Machine-learning estimates, not calculations

{"formula": "corundum (Al2O3)", "case": "W-Ni pair (W_{Al}–Ni_{Al})", "xc": "ML-predicted HSE06", "remark": "shallow levels aren't counted", "transition level above valence band (+2/+1) [eV]": 2.9}